## monolayer ZrS3 on AuAl2(111)
ML-r2SCAN+rVV10 with HSE06 band edges results
remark: this method failed a lab check
electron barrier: 0.18 eV